Machine-learning estimates, not calculations

ML-predicted hybrid DFT (HSE06) gives v_C-mediated Ta_C diffusion in 4H-SiC (space group P63mc) (q = -1) a migration barrier of 4.58 eV.